ML estimates for materials that may not exist (not first-principles results)

LaIr$_{5}$ on top of N-terminated diamond (001)
functional: ML-r²SCAN
interface energy: 2.95 J/m²

Ti$_{2}$Ga on top of CdSe (000-1)
functional: ML-r²SCAN
interface energy: -0.14 J/m²

Nb$_{4}$N$_{5}$ on top of InAlP$_{2}$ (110)
functional: ML-r²SCAN
interface energy: 1.53 J/m²

Hf on top of BeTe (110)
functional: ML-r²SCAN
interface energy: 0.28 J/m²

Mg$_{2}$Y on top of AlN (000-1)
functional: ML-r²SCAN
interface energy: 1.17 J/m²

Rh2Si on GaN(0001)
functional: ML-r²SCAN
interface energy: 1.77 J/m²

Ni$_{2}$Ga$_{3}$ on top of Cd$_{2}$SeTe (001)
functional: ML-r²SCAN
interface energy: 1.03 J/m²

NbO on top of O-terminated diamond (001)
functional: ML-r²SCAN
interface energy: -5.65 J/m²

PtAl$_{2}$ on top of InGaAs$_{2}$ (001)
functional: ML-r²SCAN
interface energy: 0.90 J/m²

Ta$_{2}$B on top of Si (001), with interfacial S
functional: ML-r²SCAN
interface energy: 1.03 J/m²

Zr$_{2}$Rh on top of GaP (110)
functional: ML-r²SCAN
interface energy: -0.51 J/m²

C49-TiSi2 on β-Ga2O3(001)
functional: ML-r²SCAN
interface energy: -0.74 J/m²